Predictions of a model fitted to DFT (not first-principles results).

tetragonal BaAgSeF [P4/nmm]
functional: ML-r²SCAN+rVV10
remark: without LO-TO splitting
top optical phonon: 261 cm-1

Pnma Ru4Si3(001) on P-3m1 Ba5Nb4O15(0001)
functional: ML-r²SCAN+rVV10 with HSE06 band edges
remark: this method failed a lab check
electron barrier: 0.35 eV

Sc2Zn6Sn3 [P-62m]
functional: ML-r2SCAN
plasma frequency: 2.54 eV

orthorhombic La₁₂Ag₅In(107) surface [Immm]
functional: ML-r2SCAN
surface energy: 0.81 J/m2

SnS₂ monolayer in contact with Os(0001)
functional: ML-r²SCAN+rVV10 with HSE06 band edges
remark: this method failed a lab check
electron barrier: 0.76 eV

cubic Ga₃AlN₄ [P4̄3m], substitutional lead on the gallium site
functional: ML-r²SCAN with HSE06 band edges
remark: further charges may be stable
transition level above valence band (0/-1): 3.31 eV

monoclinic BaCa₅S₆ [C2/m]
functional: ML-r²SCAN and r²SCAN+rVV10
electronic permittivity: 4.59

tetragonal Ta₉VO₂₅ [I4̄]
functional: ML-r2SCAN
energy of formation: -3.08 eV/atom